Surrogate-model predictions for known or invented materials (not first-principles results).

Crystal, Space group, System, Functional, Formation energy before relaxation [eV]
ScCr6Ge6, Amm2, "neutral Ge vacancy, Ge-rich", ML-r2SCAN meta-GGA, 2.14
In4SbP3, Amm2, "neutral Sb vacancy, Sb-rich", ML-r²SCAN+rVV10, 2.63
Lu6Si4O17, P2/c, "neutral V_Lu, Lu-rich regime", ML-r2SCAN meta-GGA, 16.0
barium germanate, P2_12_12_1, "neutral V_O, O-rich regime", ML-r2SCAN meta-GGA, 4.18
Fe2SeS3, Pm, "neutral V_Fe, Fe-rich regime", ML-r2SCAN meta-GGA, 2.32
Tl2V3Se6, P-6m2, "neutral Tl vacancy, Tl-rich", ML-r2SCAN meta-GGA, 0.65
Be3ZnSe4, P-43m, "neutral V_Se, Se-rich regime", ML-r2SCAN meta-GGA, 4.99
CoCeS3, Pnma, "neutral V_Ce, Ce-rich regime", ML-r2SCAN meta-GGA, 7.8
ScFe, Fm-3m, "neutral V_Sc, Sc-rich regime", ML-r2SCAN meta-GGA, 2.77
ZrCuSi, Pnma, "neutral V_Cu, Cu-rich regime", ML-r2SCAN meta-GGA, 1.48
Sc5Te4Se4, Immm, "neutral V_Sc, Sc-rich regime", ML-r2SCAN meta-GGA, 6.5
Ba6GdSc2O12, Pbam, "neutral V_O, O-rich regime", ML-r2SCAN meta-GGA, 1.48
YNiSe3, Pnma, "neutral Ni vacancy, Ni-rich", ML-r²SCAN+U, 1.17
CeIr2C2, P4/mbm, "neutral V_Ir, Ir-rich regime", ML-r2SCAN meta-GGA, 2.38
IrZn2Sb, P41212, "neutral Ir vacancy, Ir-rich", ML-r2SCAN meta-GGA, 1.73
Ir4Si3, Pnma, "neutral V_Ir, Ir-rich regime", ML-r2SCAN meta-GGA, 1.53